Estimated by a model fitted to DFT

α-Al2O3 [R-3c], interstitial Cl atom with Se substituting for O as its nearest neighbour | ML-HSE06 (remark: shallow levels aren't counted) | transition level below conduction band (0/-1) 3.55 eV
beta-Ga2O3 [C2/m], C atom occupying an O site next to a Fe interstitial | ML-predicted HSE06 (remark: shallow levels aren't counted) | energy of the +1/0 transition below the conduction band bottom 1.27 eV